Values estimated by a neural network for materials that may not exist (not calculations).

ML-HSE06 predicts that Cd₃VAs₃O (Pnma, orthorhombic) has an estimated Eg (with SOC) of 0.66 eV.

ML-HSE06 predicts that Zr₂Sn₉Te₂P₆Ru₂Pt₃ (P1, triclinic) has an estimated Eg (with SOC) of 0.53 eV.

ML-HSE06 gives Ba₂GaSbO₆ (Fm3̄m, cubic) an estimated Eg (with SOC) of 2.19 eV.

ML-r2SCAN predicts that Tm₂TiO₅ (Cmcm, orthorhombic) (remark: 4f levels left out) has an estimated Eg (with SOC) of 3.62 eV.